Estimates for ideal, clean interfaces

{"compound": "orthorhombic ZrPtGe(001)/bcc Li(100) interface", "method": "estimated r2SCAN+rVV10", "work per unit area to separate the interface into two free surfaces [J/m²]": 2.38}
{"compound": "hexagonal Ti2InN(0001)/trigonal BaMg2Sb2(0001) interface", "method": "estimated r2SCAN+rVV10", "remark": "this method failed a lab check: work of separation", "work per unit area to separate the interface into two free surfaces [J/m²]": 2.17}
{"compound": "trigonal Ni2In3(10-10)/trigonal SrMg2As2(0001) interface", "method": "estimated r2SCAN+rVV10", "remark": "this method failed a lab check: work of separation", "work per unit area to separate the interface into two free surfaces [J/m²]": 1.32}
{"compound": "Pm-3m HoHg(111) on Pm-3m TiTc(100)", "method": "estimated r2SCAN+rVV10", "work per unit area to separate the interface into two free surfaces [J/m²]": 3.56}